Neural-network predictions

Q: What does ML-r2SCAN+rVV10 give for CsPa(PO4)2 [P-3]?
A: The G is 21.1 GPa.